Approximate values from a learned model (not simulated directly).

With ML-DFT-r2SCAN, we obtain for the (110) facet of tetragonal BaCd2Ti2O7 in I4/mmm, No. 139 an ionization energy of 5.9 eV. With ML-DFT-HSE06, we obtain for N_B in monoclinic Hg3BN2 in P2_1/c, No. 14 (remark: further charges may be stable) a transition level above valence band (0/-1) of 1.3 eV. With ML-r2SCAN+rVV10, we obtain for non-crystalline Si0.68Ba0.32O0.688N0.661 (remark: a learned potential made the glass) a Young's modulus of 84 GPa. With ML-DFT-r2SCAN, we obtain for the (001) facet of monoclinic NaSbO2F2 in P2_1/c, No. 14 (from the bulk band edges) an ionization energy of 8.3 eV. Calculations on tetragonal Sr2Eu4Ni3Mo2O16 in I4mm, No. 107 with ML-DFT-HSE06 yield an estimated band gap of 0.0 eV. Calculations on monoclinic Cs2Tc3S6 in C2/c, No. 15 with ML-DFT-r2SCAN yield a hole mass of 2.2 m_e. Calculations on Ti3VAs4 in R3m with ML-DFT-r2SCAN yield a mean linear thermal expansion at 300 K of 10 ppm/K. With ML-DFT-r2SCAN, we obtain for the (110) facet of tetragonal Ta2IrInSn2 in I-42d, No. 122 (from the bulk band edges) an ionization energy of 4.8 eV. With ML-r2SCAN with HSE06 band edges, we obtain for the Hf5Si3/4H-SiC (000-1) interface (remark: this method failed a lab check) an electron barrier of 1.1 eV. With ML-DFT-r2SCAN, we obtain for Ru3Al on amorphous HfO2 with 4.5 O/nm² between them (remark: a learned potential made the glass; this method failed a lab check) an effective work function of 4.6 eV. With ML-r2SCAN+U+rVV10, we obtain for monoclinic K4Ti4OI12 in Cm, No. 8 an electron effective mass of 12 electron masses. With ML-DFT-r2SCAN, we obtain for trigonal NaLaHgCl6 in P3, No. 143 an estimated band gap of 3.2 eV. Calculations on the SrTiO3/KTa0.5Sb0.5O3 interface, (001) orientation, at the in-plane lattice constant of LaGaO3 with an ML model of a dielectric-dependent hybrid with spin–orbit coupling (remark: this method failed a lab check) yield a hole barrier from the first layer into the second of 0.9 eV. Calculations on Im-3m Ta(110) on Fm-3m Li3Sb(110), fit 3 with ML-r2SCAN+rVV10 with HSE06 band edges (remark: this method failed a lab check) yield an electron barrier of 0.2 eV. With ML-DFT-r2SCAN, we obtain for non-crystalline (SiO2)0.81(GeO2)0.19 (remark: a learned potential made the glass) a static dielectric constant of 4.1. Calculations on Cr_As in cubic BAs in F-43m, No. 216 with ML-r2SCAN with HSE06 band edges (remark: further charges may be stable) yield a transition level above valence band (0/-1) of 0.9 eV. Calculations on In0.0625Ga0.9375As0.625Sb0.375/GaSb on InAs(110) with ML-HSE06 with spin–orbit coupling (remark: this method failed a lab check) yield a hole barrier from the first layer into the second of -0.2 eV. With ML-HSE06 with spin–orbit coupling, we obtain for the In0.5625Al0.1875Ga0.25As/GaAs0.1875Sb0.8125 interface, (110) orientation, at the in-plane lattice constant of InP (remark: this method failed a lab check) a hole barrier from the first layer into the second of -0.8 eV. Calculations on Li_i in hexagonal Mg2Sn3O8 in P6_3mc, No. 186 with an ML model of the study of a defect (r2SCAN, against HSE06's band edges) (remark: further charges may be stable) yield a defect's formation energy in mid-gap, under the growth that favours it of -1.0 eV. Calculations on a cubic CaO (100)/cubic CdO (100) junction with ML-r2SCAN+rVV10 (remark: this method failed a lab check) yield a work of separation of 0.8 J/m². With ML-r2SCAN+D3, we obtain for non-crystalline Ge16Si13As36Se35 (remark: a learned potential made the glass) an estimated gap without tail states of 1.5 eV. With ML-r2SCAN with hybrid band edges, we obtain for an a-La0.7Nb0.3O1.8 gate dielectric on 4H-SiC (remark: a learned potential made the glass; this method failed a lab check) an electron barrier of 0.1 eV. With ML-DFT-r2SCAN, we obtain for trigonal Ti6MoN8 in P3m1, No. 156 an estimated band gap of 0.0 eV. With ML-DFT-r2SCAN, we obtain for rhombohedral Rb3La2(PO4)3 in R-3c, No. 167 a shear modulus of 28 GPa.